README: all listed values are machine-learned estimates of what the stated method would give and should not be cited as calculations or measurements. Some random noise has been added.

The segregation energy (best interface site versus semiconductor bulk, negative values favour pile-up) for one Si atom in place of a host Ge atom at the buried interface of CaSi-covered Ge(110) (remark: an idealized interface), according to surrogate r2SCAN, is 0.0 eV.
Density functional theory with surrogate r2SCAN puts the separation energy per unit area (after relaxation, impurity kept on the side that minimizes the energy) for Cd(0001)/tetragonal zirconia-type ZrO2(101) with 11.0 atoms/nm² of C between film and substrate (remark: not checked against measurements) at 0.03 J/m2.
Evaluating the interfacial segregation energy for Ga on the Si sublattice sitting between the TaIr3 film and the Si(110) surface (remark: an idealized interface) with surrogate r2SCAN gives -1.0 eV.
Evaluating the energy of segregation (dopant at the optimal interface site minus dopant in the semiconductor) for an extra C atom between lattice sites located at the Si(001)/Rh3Se8 boundary (remark: an idealized interface) with surrogate r2SCAN gives -2.18 eV.
The surrogate HSE06 functional places the interstitial trapping energy for the Pt_i defect bound to a single Sb4V defect in Si (Fd-3m) (remark: all defects neutral) at 1.2 eV.
The surrogate HSE06 number for the pair binding energy of a pair of adjacent defects in fluorite CaF2 comprising As substituting for F and the vanadium-on-Ca substitution (remark: all defects neutral) is about 6.16 eV.
If surrogate r2SCAN is used for one S atom in place of a host Ge atom located at the Ge(111)/GdSi2 boundary (remark: an idealized interface), the resulting dopant segregation energy (positive if the dopant prefers the semiconductor interior to every interface site) is -2.8 eV.
Note that the surrogate HSE06 overall binding energy for the vacancy-dopant cluster GaAs2V in Ge (remark: all defects neutral) is 3.5 eV.
When Ti2Cu3 on Si(110) with the Ti interstitial at the interface (remark: an idealized interface) is treated with surrogate r2SCAN, the solute segregation energy (energy with the dopant at its preferred interface site less that with it in the semiconductor) is -1.63 eV.
For a system consisting of the Cd_Al substitutional defect directly beside a single Cl atom replacing As in AlAs (F-43m), the surrogate HSE06 binding energy (drop in energy from two distant neutral defects to one neutral pair) is about 2.7 eV.
Surrogate r2SCAN+rVV10 | the Pt(001)/IrO2(110) (rutile structure) interface with F impurities at 1.0e15 cm⁻² (remark: this method has passed no lab check, and failed one on pairs that react) | relaxed interfacial work of separation | 1.9 J/m2
Note that the surrogate HSE06 binding energy (drop in energy from two distant neutral defects to one neutral pair) for bixbyite In2O3 containing a vacancy left by a missing O atom and Sr at a site normally held by In as nearest neighbours is 3.12 eV.
The surrogate HSE06 value of the complex binding energy (sum of the two neutral formation energies minus that of the neutral pair) for the Na_i defect with substitutional Ti on the Si site as its nearest neighbour in 3C-SiC is 1.1 eV.
If you need the pair binding strength (energy by which the neutral pair lies below its separate neutral constituents) for an interstitial Ag atom directly beside an interstitial Ti atom in WSe2 (P63/mmc), surrogate HSE06 gives 0.6 eV.
If you need the binding energy (energy released when two neutral defects form a neutral pair) for the Se_O substitutional defect next to the Bi-on-O substitution in fluorite CeO2, surrogate HSE06 gives about 0.1 eV.
